# Predictions of a model fitted to DFT for real and hypothetical materials

Al10 B5 Cs9 H6 O30 [Cm]
functional: ML-r2SCANh
static dielectric constant ε_0: 6.7

Fm3̄m KBr (110)/Pnma Ir₃Si₄ (100)
functional: ML-r2SCAN+rVV10
remark: this method failed a lab check
work of separation (WoS): 0.53 J/m^2

Cr2TiO8 [C2/m], (11-1) surface, from the bulk band edges
functional: ML-r²SCAN
ionisation energy: 8.81 eV

Li4 O12 Ta3 V1 [R3], O-site N (N_O)
functional: an ML model of the study of a defect (r2SCAN, against HSE06's band edges)
remark: further charges may be stable
E_form (mid-gap Fermi level, growth conditions favoring the defect): 3.01 eV

O1 Se2 Y2 [P2₁/c], O on the Se site (OSe)
functional: ML-r2SCAN with HSE06 band edges
remark: further charges may be stable
trap level E_t − E_v (+1/0): 0.14 eV

TiN (001) on BaWO₄ (001)
functional: ML-r2SCAN+rVV10
remark: this method failed a lab check
interfacial cleavage energy: 0.73 J/m^2

Al1 Se3 Sr1 [P2₁/c]
functional: ML-r2SCAN+rVV10
effective mass of electrons: 1.00 m₀

junction between β-(AlₓGa₁₋ₓ)₂O₃ (x = 0.625) and β-Ga₂O₃ on a (010) β-Al₀.₂₅Ga₁.₇₅O₃ substrate
functional: an ML model of a dielectric-dependent hybrid with spin–orbit coupling
remark: this method failed a lab check
band offset CBM(second layer) − CBM(first layer): -1.31 eV

Sr3CoNbN4 [P-42m], (101) surface
functional: ML-r²SCAN
WF: 2.27 eV

Sc2 Si1 Tc3 [P6₃/mmc]
functional: ML-PBEsol
bulk elastic modulus: 191 GPa

Fd-3m Ge(110) on P4/mmm Ca3BN3(110)
functional: ML-r2SCAN+rVV10 with HSE06 band edges
band offset VBM(film) − VBM(substrate): 0.69 eV

junction between LaGaₓSc₁₋ₓO₃ (x = 0.25) and LaLuO₃ on a (001) YScO₃ substrate
functional: an ML model of a dielectric-dependent hybrid with spin–orbit coupling
remark: this method failed a lab check
band offset CBM(second layer) − CBM(first layer): 0.55 eV

Cu2 N4 Ra3 Sr1 [C2]
functional: ML-r²SCAN
shear modulus μ: 21.8 GPa

Li2Mg2Hf3N6 [R-3m], Li vacancy
functional: ML-HSE06
remark: further charges may be stable
trap level E_t − E_v (+1/0): 0.01 eV

a-Al₀.₅₁Zr₀.₃₄Hf₀.₁₅O₁.₂₉₁N₀.₃₀₃
functional: ML-r2SCAN with HSE06's shift
remark: a learned potential made the glass; this method failed a lab check
estimated E_g (Tauc): 4.09 eV

a-As₂₄S₇₆
functional: ML-r2SCAN+D3
remark: a learned potential made the glass
estimated bandgap energy with band tails omitted: 2.19 eV

Ca3 Na1 Si8 [R3̄m]
functional: ML-r2SCAN, quasi-harmonic to first order
mean linear thermal expansion coefficient at 300 K from r2SCAN: 12.5 ×10⁻⁶ K⁻¹

C₄H₆N₆O₆ [P1̄]
functional: ML-HSE06
estimated band-gap energy: 3.44 eV

Ba1 K1 Li1 O4 Si1 [I4̄]
functional: ML-HSE06
estimated band-gap energy: 6.29 eV

Al0.125Ga0.875As0.5625P0.4375/ZnSe on GaAs(001)
functional: ML-HSE06 with spin–orbit coupling
remark: this method failed a lab check
band offset CBM(second layer) − CBM(first layer): -0.20 eV

Al1 C1 N1 Zr3 (011̄1) surface [P3̄m1]
functional: ML-BEEF-vdW, on RPBE's structures
energy of adsorption E_ad of sulfur at the BEEF-vdW level: -3.23 eV

Pd (001) on SnO2-terminated BaSnO₃ (001)
functional: ML-r2SCAN+rVV10 with HSE06 band edges
n-type Schottky barrier height: 0.58 eV

ZrTe₂–1L-h-BN interface
functional: ML-r2SCAN+rVV10 with HSE06 band edges
remark: this method failed a lab check
n-type Schottky barrier height: 3.85 eV

Ir2Si on CdTe(001)
functional: ML-r²SCAN
specific interface energy γ_i: 1.18 J/m^2

Al1 Ba3 F9 [Pnma], Al-site Mg (MgAl), Δμ at the growth limit of lowest defect ΔH_f
functional: ML-r2SCAN with HSE06 band edges
remark: further charges may be stable
formation energy with the Fermi level at midgap: -1.47 eV

Be1 K2 Se4 Si1 [I4̄], Se vacancy (VSe)
functional: ML-DD-RSH-CAM
remark: further charges may be stable
trap level E_t − E_v (0/-1): 3.62 eV

C1 Ca2 I2 N2 [C2/m], neutral C vacancy (VC), C-rich chemical potentials
functional: ML-r²SCAN
energy of formation: 3.73 eV

Nb3Pt [Pm-3n], Nb migration by the vacancy mechanism, path: the easiest
functional: ML-r2SCAN on a learned potential's paths
E_mig: 0.73 eV

a-SiO₂/(Ba,Li)O_x/a-HfO₂ (Ba:Li = 50:50 in the interlayer)
functional: ML-r²SCAN
remark: a learned potential made the glass; this method failed a lab check; the HfO2 is largely crystalline
threshold-voltage change (ΔV_TH): -1.199 V

Fe6 Hf1 Mo5 [P3m1]
functional: ML-r²SCAN
resistivity ρ at 300 K: 92 μΩ cm

Cs6Fe9O16 [Amm2]
functional: ML-PBEsol+U
static dielectric constant ε_0: 12.2

Cs4RbMg2BiF12 [P-1]
functional: ML-PBE0
formation energy: -3.06 eV atom⁻¹